P-4m2 AlGaAs2(100) [zincblende (110)] on Pm-3m LaPb3(110) was studied in ML-r2SCAN+rVV10 (remark: this method failed a lab check), where its W_sep equals 1.13 J/m².

Im-3m Ta(100) on I4/mmm Ca4P2O(001) was studied in ML-r2SCAN+rVV10 (remark: this method failed a lab check), where its W_sep equals 1.46 J/m².

Within ML-r2SCAN+rVV10, the BeO(112̄0)/MgSnO₃(001) (Pnma) interface (remark: this method failed a lab check) is found to have a W_sep of 1.80 J/m².

the ZrTe(101̄0)/Fe(110) interface, fit 4 was studied in ML-r2SCAN+rVV10 (remark: this method failed a lab check), where its W_sep equals 1.90 J/m².

Within ML-r2SCAN+rVV10, the cubic C(110)/CuInS₂(110) interface (remark: this method failed a lab check) is found to have a W_sep of 1.82 J/m².

Within ML-r2SCAN+rVV10, Fm-3m Cu(111) on P4/mmm MnAl(001) (remark: this method failed a lab check) is found to have a W_sep of 3.33 J/m².

the BaAg₂(121)/ThSe(100) interface was studied in ML-r2SCAN+rVV10 (remark: this method failed a lab check), where its W_sep equals 0.95 J/m².

Within ML-r2SCAN+rVV10, the GdInO₃(112̄0)/ScN(100) interface (remark: this method failed a lab check) is found to have a W_sep of 1.28 J/m².

Within ML-r2SCAN+rVV10, Fm-3m CaF2(111) on Fd-3m Ge(100) (remark: this method failed a lab check) is found to have a W_sep of 0.35 J/m².

the MoO₃(100)/HgIn(112̄0) interface was studied in ML-r2SCAN+rVV10 (remark: this method failed a lab check), where its W_sep equals 0.75 J/m².

Fm-3m AgBr(100) on Pnnm FeP2(101) was studied in ML-r2SCAN+rVV10 (remark: this method failed a lab check), where its W_sep equals 1.07 J/m².

the BaSe(100)/ZnAl₂O₄(100) interface was studied in ML-r2SCAN+rVV10 (remark: this method failed a lab check), where its W_sep equals 1.33 J/m².

Within ML-r2SCAN+rVV10, the Ni(111)/BaO₂(110) interface (remark: this method failed a lab check) is found to have a W_sep of 1.39 J/m².

Pnma LaYO3(100) on P41212 MgAs4(100) was studied in ML-r2SCAN+rVV10 (remark: this method failed a lab check), where its W_sep equals 0.82 J/m².

the hexagonal Co(101̄0)/Li₂PdO₂(011) interface was studied in ML-r2SCAN+rVV10 (remark: this method failed a lab check), where its W_sep equals 1.43 J/m².

the Na₂S(111)/MgTe(101̄0) interface was studied in ML-r2SCAN+rVV10 (remark: this method failed a lab check), where its W_sep equals 0.44 J/m².

Within ML-r2SCAN+rVV10, the FeCo(110)/Cu₂CdSiS₄(110) interface (remark: this method failed a lab check) is found to have a W_sep of 1.48 J/m².

Within ML-r2SCAN+rVV10, the Ag(111)/Y₃Al₅O₁₂(100) interface (remark: this method failed a lab check) is found to have a W_sep of 0.84 J/m².

Within ML-r2SCAN+rVV10, P-4m2 Si3Ge(112) [diamond structure (110)] on Fm-3m PbTe(100) (remark: this method failed a lab check) is found to have a W_sep of 0.90 J/m².

the HfSe₃(001)/SnO₂(110) interface was studied in ML-r2SCAN+rVV10 (remark: this method failed a lab check), where its W_sep equals 0.36 J/m².

Within ML-r2SCAN+rVV10, P-6m2 WC(10-10) on Fddd TiGe2(111) (remark: this method failed a lab check) is found to have a W_sep of 2.58 J/m².

the Be(0001)/ZnGa₂S₄(100) interface was studied in ML-r2SCAN+rVV10 (remark: this method failed a lab check), where its W_sep equals 0.70 J/m².

the Li₂O(111)/HgCdTe₂(112) [zincblende (110)] interface, fit 3 was studied in ML-r2SCAN+rVV10 (remark: this method failed a lab check), where its W_sep equals 0.23 J/m².

the FeNi₃(111)/Ag₂BaSnSe₄(010) interface was studied in ML-r2SCAN+rVV10 (remark: this method failed a lab check), where its W_sep equals 1.69 J/m².